Estimated by a model fitted to DFT

| Crystal | Space group | System | Functional | Result |
|---|---|---|---|---|
| 3C-SiC | F-43m | Re on C's site next to interstitial Co | surrogate HSE06 | Eb (isolated defects minus complex) for (Re_C–Co_i) (q = +2) formed from Re_C (q = +1) + Co_i (q = +1) 0.01 eV |
| bixbyite diindium trioxide | - | selenium–hafnium complex (Se_O–Hf_In) | surrogate HSE06 | Eb (isolated defects minus complex) for EF at midgap -0.19 eV |
| GaAs (gallium monoarsenide) | - | lanthanum–boron complex (La_Ga–B_Ga) | surrogate HSE06 | Eb (isolated defects minus complex) for EF at midgap 0.28 eV |
| β-gallium sesquioxide | C2/m | rhenium–magnesium complex (Re_Ga–Mg_Ga) | ML-HSE06 | Eb (isolated defects minus complex) for (Mg_Ga–Re_Ga) (q = +1) formed from Mg_Ga (q = -1) + Re_Ga (q = +2) 0.87 eV |
| h-boron nitride | - | silicon–iodine complex (Si_B–I_N) | ML-estimated HSE06 | Eb (isolated defects minus complex) for (I_N–Si_B) (q = -1) formed from I_N (q = 0) + Si_B (q = -1) 1.43 eV |
| beta-trisilicon tetranitride | - | zirconium–magnesium complex (Zr_Si–Mg_Si) | ML-estimated HSE06 | Eb (isolated defects minus complex) for (Mg_Si–Zr_Si) (q = +1) formed from Mg_Si (q = 0) + Zr_Si (q = 0) + h⁺ 0.71 eV |
| cubic scandium sesquioxide | Ia-3 | arsenic–arsenic complex (As_O–As_O) | estimated HSE06 | Eb (isolated defects minus complex) for neutral defects 2.12 eV |
| zinc blende Si0.5Ge0.5 | - | sulfur–carbon complex (S_Si–C_Si), an ordered alloy | ML-predicted HSE06 | Eb (isolated defects minus complex) for EF at the CBM 0.24 eV |
| alpha-quartz silicon(IV) oxide | - | phosphorus–nitrogen complex (P_O–N_O) | ML-HSE06 | Eb (isolated defects minus complex) for (N_O–P_O) (q = +1) formed from N_O (q = 0) + P_O (q = +1) 2.38 eV |
| 2H-tungsten(IV) selenide | - | titanium–boron complex (Ti_W–B_W) | ML-predicted HSE06 | Eb (isolated defects minus complex) for (B_W–Ti_W) (q = 0) formed from B_W (q = 0) + Ti_W (q = 0) 0.45 eV |
| zinc-blende InP | F-43m | As on In's site next to Li on In's site | ML-estimated HSE06 | Eb (isolated defects minus complex) for neutral defects 2.27 eV |
| monoclinic ZrO2 | P21/c | S on O's site next to interstitial Na | ML-predicted HSE06 | Eb (isolated defects minus complex) for (S_O–Na_i) (q = +3) formed from S_O (q = +2) + Na_i (q = +1) -0.13 eV |